# Predictions of a model fitted to DFT (not simulated directly)

| Compound | Symmetry | Method | Remark | ω_max(Γ) [1/cm] |
|---|---|---|---|---|
| Sr2MgMoO6 | P21/c | ML-r2SCAN | without LO-TO splitting | 823 |
| Sr3ZnPtO6 | R-3c | ML-r2SCAN | without LO-TO splitting | 635 |
| CsNbO3 | #38 | ML-r2SCAN | without LO-TO splitting | 683 |
| Ba2CaWO6 | #12 | ML-r2SCAN | without LO-TO splitting | 827 |
| CsEuO2 | #166 | ML-r2SCAN | without LO-TO splitting | 430 |
| LaGaOSe2 | #12 | ML-r2SCAN | without LO-TO splitting | 559 |
| Tl3ScSe3 | #11 | ML-r2SCAN+rVV10 | without LO-TO splitting | 232 |
| HfMgZnCuGe4 | #115 | ML-r2SCAN | without LO-TO splitting | 264 |
| KInTe2 | #140 | ML-r2SCAN+rVV10 | without LO-TO splitting | 190 |
| Rb6Na4Te3Se2 | #3 | ML-HSEsol | without LO-TO splitting | 197 |
| Ag2HfTeO6 | #146 | ML-r2SCAN | without LO-TO splitting | 708 |
| PaNpO6 | #139 | ML-r2SCAN | without LO-TO splitting | 818 |
| La6GeBi3Se5S4 | #127 | ML-r2SCAN+rVV10 | without LO-TO splitting | 285 |
| Fe6NiBiO12 | #2 | ML-r2SCAN+U | without LO-TO splitting | 646 |
| NdMg3Be2BHN5 | #40 | ML-r2SCAN | without LO-TO splitting | 1648 |
| Ti7GeO16 | #8 | ML-r2SCAN | without LO-TO splitting | 852 |
| InCsF4 | #26 | ML-r2SCAN | without LO-TO splitting | 542 |
| Ba2In2O5 | #61 | ML-r2SCANh | without LO-TO splitting | 661 |
| VNi20Al2B6 | #148 | ML-r2SCAN | without LO-TO splitting | 594 |
| Ba8Ti3Cu3P6S10 | #3 | ML-r2SCAN | without LO-TO splitting | 502 |
| BaAgAu10 | #47 | ML-r2SCAN | without LO-TO splitting | 183 |
| Cu2Ga2O5 | Pna21 | ML-r2SCAN+U | without LO-TO splitting | 719 |
| Sr4Pd3Pt3O16 | #33 | ML-r2SCAN | without LO-TO splitting | 673 |
| Mg2Si5O12 | #46 | ML-r2SCAN+rVV10 | without LO-TO splitting | 1225 |
| LiSmMo2O8 | P2/c | ML-r2SCAN+U | without LO-TO splitting | 927 |
| K2Y12Mg10O29 | #115 | ML-r2SCAN0 | without LO-TO splitting | 713 |
| Li4Ta3Mn4Fe3RhO22 | #1 | ML-r2SCAN+U | without LO-TO splitting | 795 |
| Sr2Fe2GeO7 | #4 | ML-PBEsol+U | without LO-TO splitting | 814 |
| BaCaCu2Te2S2O14 | #4 | ML-r2SCAN | without LO-TO splitting | 1144 |
| BeTiN2 | #122 | ML-r2SCAN | without LO-TO splitting | 825 |
| Ni3Co4(PO4)6 | #2 | ML-r2SCAN+U | without LO-TO splitting | 1172 |
| Na5Fe3PRuO10 | #1 | ML-r2SCAN+U | without LO-TO splitting | 907 |